Predictions of a model fitted to DFT for real and hypothetical materials (not first-principles results).

With ML-r²SCAN, we obtain for Rh4Y3Ge4 (Immm, no. 71) an ε″ (interband, 5 eV) of 7.83.

Calculations on GaZr2Si6 (P-1, no. 2) with ML-r²SCAN yield an ε″ (interband, 5 eV) of 14.1.

Calculations on Co2RuGa (P4/mmm) with ML-r²SCAN yield an ε″ (interband, 5 eV) of 7.80.

With ML-r²SCAN, we obtain for ZnTi2 (I4/mmm, no. 139) an ε″ (interband, 5 eV) of 6.40.

With ML-r²SCAN, we obtain for Y3Rh4Sn4 (Immm) an ε″ (interband, 5 eV) of 7.86.

With ML-r2SCAN+U, we obtain for TaMnSb9Pd24O4 (P21/c, no. 14) an ε″ (interband, 5 eV) of 6.85.

With ML-r²SCAN, we obtain for NiCaGe2 (Cmcm, no. 63) an ε″ (interband, 5 eV) of 8.43.

With ML-r²SCAN, we obtain for AuRuPd5In3Sc6 (I-4m2, no. 119) an ε″ (interband, 5 eV) of 9.9.

Calculations on WGaAg (I4mm, no. 107) with ML-r²SCAN yield an ε″ (interband, 5 eV) of 11.4.

With ML-r²SCAN, we obtain for Sn2SrBa2 (C2/m, no. 12) an ε″ (interband, 5 eV) of 4.57.

With ML-r²SCAN, we obtain for Ca2LaY2Co (P-3m1) an ε″ (interband, 5 eV) of 3.16.

With ML-r²SCAN, we obtain for ZnMg2Ti (Fm-3m, no. 225) an ε″ (interband, 5 eV) of 7.64.